# ML estimates for possibly hypothetical materials (not calculations)

At the ML-HSE level, KAgHfTe₃ (potassium silver hafnium telluride) (Cmcm, No. 63) shows a predicted band gap of 0.49 eV. At the ML-r²SCAN level, InAlP₂(001) covered by YZn shows an interface energy of -1.43 J/m². According to ML-r2SCAN on a learned potential's paths, interstitial vanadium diffusion in MgV₂O₄ (magnesium vanadium oxide) (Fd3̄m, No. 227) (ion charge: 2, path: the easiest) has a migration barrier of 0.90 eV. At the ML-BEEF-vdW level, intermetallic SrCu₂Zn₂ (C222₁, No. 20) shows a formation energy of -0.15 eV/atom. At the ML-r²SCAN level, V₂B₂C (R3̄m, No. 166) shows a phonon-limited resistivity at 300 K of 13.3 μΩ cm. At the ML-r²SCAN level, crystalline HfNbN2 on amorphous HfSiO4 (remark: a learned potential made the glass; this method failed a lab check) shows an effective work function of 4.84 eV. At the ML-r2SCAN+rVV10 with HSE06 band edges level, tetragonal WB(001) deposited on zircon-type YVO₄(100) (remark: this method failed a lab check) shows an electron barrier of 0.48 eV. At the ML-r2SCAN with HSE06 band edges level, tin-site aluminum (Al_Sn) in Zn₂Sn₃O₈ (zinc tin oxide) (P6₃mc, No. 186) (defect formation energy minimized over growth conditions) (remark: further charges may be stable) shows a formation energy with Fermi level in mid gap of 1.38 eV. According to ML-r2SCAN+rVV10, bilayer OsTeSe4 (remark: this method failed a lab check) has a work of separation of 0.351 J/m². According to ML-r2SCANh, Th2SiTeS4 (Cmc21) has an electronic permittivity of 8.9. At the ML-r²SCAN level, Si₀.₉₃Zr₀.₀₇O₁.₈₅₄N₀.₀₉₈ glass (remark: a learned potential made the glass) shows a static dielectric constant of 4.45. At the ML-r²SCAN level, Gd7ScNb8O32 (C2) shows a shear modulus of 58 GPa. At the ML-r2SCAN with HSE06 band edges level, β-Ga₂O₃(001) covered by CoSn₂ (remark: this method failed a lab check) shows an electron barrier of 0.82 eV. At the ML-r²SCAN level, intermetallic LaNi₂Al (P6₃/mmc, No. 194) shows a predicted band gap of 0.00 eV. At the ML-r2SCAN+rVV10 with HSE06 band edges level, 1L BiOI contacted by Pd(111) (remark: this method failed a lab check) shows an electron barrier of -0.24 eV. According to ML-r²SCAN, HfZrGe₂O₈ (I4̄m2, No. 119) has a hole mass of 2.77 m_e. According to ML-r²SCAN, the (211) surface of YPt2ZnSi (P4/nmm) has a surface energy of 1.36 J/m2. According to ML-RPBE, the (110) surface plane of Li₆ZnO₄ (lithium zinc oxide) (Cmcm, No. 63) has an adsorption energy of Cl by RPBE of -0.37 eV. According to ML-r2SCAN, quasi-harmonic to first order, Ti₂C₂Ga (C2/c, No. 15) has a mean linear thermal expansion at 300 K by r2SCAN of 6.7 10⁻⁶/K. According to ML-r²SCAN, the (11-22) surface of Ru3Bi2Pd (P63/mmc) has a work function of 4.28 eV. According to ML-HSE, Ba₂Cr₃O₈ (barium chromium oxide) (P6₃mc, No. 186) has a predicted band gap of 2.09 eV. According to ML-r²SCAN, a-SiO₂/a-HfO₂ (oxide layer: 50% Eu + 50% Li) (remark: a learned potential made the glass; this method failed a lab check; the HfO2 is largely crystalline) has a threshold shift of -0.695 V. According to ML-r²SCAN, 73.6Nb₂O₅·8.2Al₂O₃·12.7TiO₂·5.5SiO₂ glass (remark: a learned potential made the glass) has a static dielectric constant of 20.9. At the ML-r2SCAN+rVV10 with HSE06 band edges level, Ca(111)/LaScO₃(001) shows an electron barrier of 1.29 eV.